Estimated by a model fitted to DFT

Compound; Space group; System; Method; Remark; Result
α-Al2O3; R-3c; complex of the La-on-Al substitution and a single Cr interstitial at nearest-neighbour separation; surrogate HSE06; shallow levels aren't counted; position of the +1/0 level above the VBM 5.27 eV
wurtzite ZnO; -; Cu on Zn's site next to Mn on Zn's site; ML-estimated HSE06; shallow levels aren't counted; transition level for +2/+1 relative to the VBM 0.23 eV
monoclinic HfO2; -; La-on-Hf substitution with one Te atom in place of a host O atom as its nearest neighbour; ML-HSE06; shallow levels aren't counted; E(+1/-1) − E_VBM 2.3 eV
wurtzite GaN; -; Li atom occupying a Ga site next to Ni on the Ga site; surrogate HSE06; shallow levels aren't counted; -2/-3 ionization level above the VBM 2.09 eV
Si2N2O; Cmc21; nearest-neighbour pair of the Ni interstitial and an extra F atom between lattice sites; estimated HSE06; shallow levels aren't counted; energy of the +1/0 transition above the valence band top 1.09 eV
silicon; -; zinc on the silicon site next to an extra, interstitial chlorine atom; ML-predicted HSE06; shallow levels aren't counted; thermodynamic charge transition level (+1/0) from the valence band 0.2 eV
diamond; -; Cl on C's site next to S on C's site; ML-HSE06; shallow levels aren't counted; location of ε(+1/0) above the valence band edge 2.57 eV
diamond-cubic Ge; Fd-3m; Ag_Ge-N_i complex; ML-estimated HSE06; shallow levels aren't counted; position of the 0/-1 level above the VBM 0.35 eV
monoclinic ZrO2; -; Cu on the Zr site paired with a vacant Zr site; estimated HSE06; shallow levels aren't counted; transition level above valence band (-2/-3) 2.18 eV
β-Ga2O3; -; P on O's site next to interstitial Fe; ML-predicted HSE06; shallow levels aren't counted; +1/0 level, VBM-referenced 2.77 eV
bulk 2H-MoS2; -; Cl_S-C_i complex; estimated HSE06; shallow levels aren't counted; ε(+1/0) referenced to the valence band edge 0.67 eV
wurtzite AlN; -; Sn at a site normally held by Al adjacent to the Ag-on-Al substitution; estimated HSE06; shallow levels aren't counted; thermodynamic -1/-3 level above the valence band 5.31 eV
cubic Y2O3; -; Zn_Y substitutional defect paired with Hf substituting for Y at nearest-neighbour distance; ML-estimated HSE06; shallow levels aren't counted; +2/+1 ionization level above the VBM 0.62 eV
InGaZnO4; P2/m; Ca on In's site next to Zr on Ga's site, an ordered alloy; surrogate HSE06; shallow levels aren't counted; +1/0 level relative to the VBM 0.17 eV
α-quartz SiO2; -; P on Si's site next to Zn on Si's site; ML-predicted HSE06; shallow levels aren't counted; transition level above valence band (-1/-3) 7.52 eV
zinc-blende ZnTe; -; carbon on the tellurium site next to interstitial oxygen; ML-predicted HSE06; shallow levels aren't counted; ε(+1/0) referenced to the valence band edge 0.03 eV
Hf0.5Zr0.5O2 in hafnia's polar orthorhombic form, with Hf and Zr in alternate (001) planes; -; Ge substituting for Hf in the first coordination shell of S at a site normally held by O; estimated HSE06; shallow levels aren't counted; 0/-2 charge-state transition energy above the VBM 4.51 eV
tetragonal SrTiO3; I4/mcm; one Ge atom in place of a host Sr atom directly beside the F_i defect; surrogate HSE06; shallow levels aren't counted; (+3/+2) level measured from the valence band maximum 0.46 eV
4H-SiC; P63mc; complex of a Hf_Si substitution and N at a C site; ML-estimated HSE06; shallow levels aren't counted; transition level above valence band (+1/0) 3.05 eV
hexagonal GeO2; -; S substituting for O next to Si substituting for Ge; ML-predicted HSE06; shallow levels aren't counted; transition level above valence band (+3/+2) 0.1 eV
BN; F-43m; 1NN complex of Li occupying one B site with Mg at a site normally held by B; ML-predicted HSE06; shallow levels aren't counted; ε(-2/-3) − E_V 3.19 eV
zinc-blende GaAs; -; Fe_i interstitial beside oxygen substituting for arsenic; ML-estimated HSE06; shallow levels aren't counted; position of the +1/0 level above the VBM 0.66 eV
β-Si3N4; -; Li substituting for Si adjacent to the Te_N substitutional defect; ML-predicted HSE06; shallow levels aren't counted; (+3/+2) level measured from the valence band maximum 0.27 eV
anatase TiO2; I41/amd; nearest-neighbor pair of an extra, interstitial nitrogen atom and substitutional fluorine on the oxygen sublattice; ML-estimated HSE06; shallow levels aren't counted; +4/+3 ionization level above the VBM 1.49 eV